Provenance: each value below was estimated by a machine-learned model emulating the named method, and none was calculated or measured. Some random noise has been added.

The interface segregation energy (lowest-energy interface site minus semiconductor bulk site) for one F atom in an interstitial position at the a-Si0.7Ge0.3O2/Si(100) interface (remark: an idealized interface; a learned potential made the glass), according to ML-predicted DFT (r2SCAN), is about -3.2 eV.
The segregation energy obtained with ML-predicted DFT (r2SCAN) for the Zr interstitial located at the SiGe(100)/Bi boundary (remark: an idealized interface) is about -1.48 eV.
The predicted interfacial segregation energy for the CaGe/Si(100) interface with the W_i defect (remark: an idealized interface), using ML-predicted DFT (r2SCAN), is -0.9 eV.
With the ML-predicted DFT (r2SCAN) functional, the energy of segregation (dopant at the optimal interface site minus dopant in the semiconductor) for the a-La0.9Ga0.1O1.5/SiGe(100) heterointerface hosting interstitial Sc (remark: an idealized interface; a learned potential made the glass) works out to -5.26 eV.
Using ML-predicted DFT (r2SCAN), we find that the minimum segregation energy (interface minus semiconductor interior, at the most favourable site) for an interstitial C atom at the plane of contact between RhSi and Si(100) (remark: an idealized interface) is -2.1 eV.
The entry for substitutional S on the Si site at the boundary between Si(110) and a film of Zr5Ge3 (remark: an idealized interface) records the ML-predicted DFT (r2SCAN) segregation energy (best interface site versus semiconductor bulk, negative values favour pile-up) as -3.9 eV.
The ML-predicted DFT (r2SCAN) functional places the interface segregation energy for Al substituting for Ge where IrO2 meets Ge(100) (remark: an idealized interface) at about -2.4 eV.
